Estimated by a model fitted to DFT

cubic NiSi2(110)/cubic PdCu3(100) by ML-r²SCAN+rVV10 → work of separation 3.18 J/m²
tetragonal NbAs(103)/tetragonal FeNi(100) by ML-r²SCAN+rVV10 → work of separation 2.86 J/m²
Pbcn Mo2C(010) on R3m InGaZnO4(11-20) by ML-r²SCAN+rVV10 (remark: this method failed a lab check: work of separation) → work of separation 2.55 J/m²
Fd-3m YPt2(110) on Fm-3m KH(110) by ML-r²SCAN+rVV10 (remark: this method failed a lab check: work of separation) → work of separation 1.27 J/m²
P-6m2 TaN(10-10) on Fm-3m MgS(100) by ML-r²SCAN+rVV10 (remark: this method failed a lab check: work of separation) → work of separation 0.41 J/m²
R-3m Bi3Se4(0001) on Fm-3m SrO(100) by ML-r²SCAN+rVV10 (remark: this method failed a lab check: work of separation) → work of separation 0.32 J/m²
tetragonal PbBrF(001)/hexagonal InGaO3(11-20) by ML-r²SCAN+rVV10 → work of separation 0.47 J/m²
cubic SrF2(111)/trigonal HfSe2(0001) by ML-r²SCAN+rVV10 → work of separation 0.24 J/m²
hexagonal Ta3AlC2(0001)/cubic NaI(110) by ML-r²SCAN+rVV10 (remark: this method failed a lab check: work of separation) → work of separation 1.02 J/m²
cubic PrHg(100)/monoclinic Ga2O3(100) by ML-r²SCAN+rVV10 (remark: this method failed a lab check: work of separation) → work of separation 1.86 J/m²
P63/mmc V2GaC(0001) on I4/mmm Ba2ZrS4(001) by ML-r²SCAN+rVV10 (remark: this method failed a lab check: work of separation) → work of separation 1.96 J/m²
P63/mmc Pt2B(0001) on P63/mmc Ti3SiC2(0001) by ML-r²SCAN+rVV10 → work of separation 6.07 J/m²
cubic Ca(111)/rhombohedral RbErO2(0001) by ML-r²SCAN+rVV10 (remark: this method failed a lab check: work of separation) → work of separation 0.15 J/m²
trigonal HfTe2(0001)/hexagonal MgB2(0001) by ML-r²SCAN+rVV10 → work of separation 0.59 J/m²
trigonal Li2ZrF6(10-10)/orthorhombic CsS(010) by ML-r²SCAN+rVV10 → work of separation 0.31 J/m²
Fm-3m VN(100) on P-6m2 LiPd(0001) by ML-r²SCAN+rVV10 → work of separation 1.82 J/m²
Mg(0001) on top of polar orthorhombic hafnia-structured HfO2(210) by ML-r²SCAN+rVV10 (remark: this method failed a lab check: a work of adhesion's change between two substrates) → work of separation 1.15 J/m²
trigonal Co2AlSi2(0001)/orthorhombic Nb2B3(010) by ML-r²SCAN+rVV10 → work of separation 4.28 J/m²
Fd-3m YNi2(110) on P21/m TaSe3(10-2) by ML-r²SCAN+rVV10 → work of separation 2.22 J/m²
cubic FeCo(110)/hexagonal Zr(0001) by ML-r²SCAN+rVV10 → work of separation 4.48 J/m²
Bi(0001) on MoO2(100) (tugarinovite structure) by ML-r²SCAN+rVV10 (remark: this method has passed no lab check, and failed one on pairs that react) → work of separation 0.57 J/m²
tetragonal BaSrTi2O6(110) [perovskite (100)]/hexagonal MnTe(10-12) by ML-r²SCAN+rVV10 → work of separation 0.91 J/m²
tetragonal La2Pd2O5(100)/hexagonal ZnO(0001)A by ML-r²SCAN+rVV10 → work of separation 1.58 J/m²
cubic TbHg(111)/cubic Co(110) by ML-r²SCAN+rVV10 → work of separation 3.37 J/m²